Estimated by a model fitted to DFT

formula & case & method & result \\
\hline
α-quartz SiO2 & C on O's site next to K on Si's site & estimated HSE06 & binding energy (positive if they attract) (C_O(0) + K_Si(-3) → C_O–K_Si(-3)) 0.6 eV \\
monoclinic HfO2 & interstitial Na paired with the Y_Hf substitutional defect at nearest-neighbour distance & surrogate HSE06 & association energy for Y_Hf(-1) + Na_i(-1) → Y_Hf–Na_i(-2) 0.02 eV \\